{"compound": "Cs3Rb6Fe2BN6", "space_group": "P1", "method": "ML-hybrid DFT (HSE06)", "predicted E_gap [eV]": 1.6}
{"compound": "KZr4Te8 (potassium zirconium telluride)", "space_group": "I41/a", "method": "ML-hybrid DFT (HSE06)", "predicted E_gap [eV]": 0.0}